Approximate values from a learned model for possibly hypothetical materials (not simulated directly):

Crystal  Method  Remark  Formation energy [eV/atom]
amorphous Hf0.57Al0.26Zr0.17O0.33N1.03  ML-r²SCAN+rVV10  a learned potential made the glass  -2.08